Surrogate-model predictions

We ran ML-predicted HSE06 on Mg at a site normally held by C and one Al atom in place of a host Si atom side by side in 4H-SiC (space group P63mc) and found that its neutral-state association energy is 1.91 eV. When O interstitial in Al (fcc) is calculated with surrogate r2SCAN, the energy barrier for diffusion (excluding formation) is 0.88 eV. We ran estimated HSE06 on one N atom in place of a host P atom and Hf at a site normally held by Ga side by side in zinc-blende GaP (space group F-43m) (remark: shallow levels aren't counted) and found that its transition level for +1/0 relative to the VBM is 2.06 eV. When interstitial Fe next to interstitial Ni in C (space group Fd-3m) is calculated with estimated HSE06, the complex binding energy with E_F at the conduction band's bottom is 1.47 eV. When a nearest-neighbor pair of interstitial fluorine and gallium in place of one zirconium atom in HfZrO4 (space group Pc) (an ordered alloy) is calculated with ML-predicted HSE06, the neutral-state association energy is 1.22 eV. When Si hopping via vacancies in ZrO2 (space group P21/c) (monoclinic, on O's site, paired with a vacancy of O, charge +2) is calculated with ML-predicted HSE06, the hopping barrier for long-range diffusion is 2.55 eV. When a single Ti atom replacing La as a nearest neighbour of the La vacancy in rhombohedral LaAlO3 is calculated with ML-HSE06 (remark: shallow levels aren't counted), the transition level above valence band (-2/-3) is 3.69 eV. We ran estimated r2SCAN on the interstitial Te atom in the 0 charge state in zinc-blende BAs and found that its activation energy for migration is 1.92 eV. When substitutional Sc on the Sn sublattice paired with an extra, interstitial N atom in cassiterite (SnO2) is calculated with ML-estimated HSE06, the binding energy of the +2 complex is 1.73 eV. We ran surrogate HSE06 on a single Br atom replacing O and P on the Mg sublattice on neighbouring sites in B1 MgO (remark: shallow levels aren't counted) and found that its E(-2/-3) − E_VBM is 6.49 eV. We ran ML-estimated HSE06 on the Li_i-N_i complex in monoclinic HfO2 (remark: shallow levels aren't counted) and found that its (+3/+2) level measured from the valence band maximum is 1.79 eV. When the K_Zn-O_i pair in InGaZnO4 (space group P2/m) (an ordered alloy) is calculated with surrogate HSE06 (remark: shallow levels aren't counted), the distance of the -1/-3 level below the conduction band is 0.01 eV.